Machine-learning estimates, not calculations

Calculations on a niobium disilicide (10-11) (P6222)/tellurium dioxide (100) (P41212) stack with ML-predicted r2SCAN+rVV10 (remark: this method failed a lab check: work of separation) yield a W_sep of 2.05 J/m².
With ML-predicted r2SCAN+rVV10, we obtain for Pnma TiSi(210) on Pnma Sr2Ge(100) (remark: this method failed a lab check: work of separation) a W_sep of 1.14 J/m².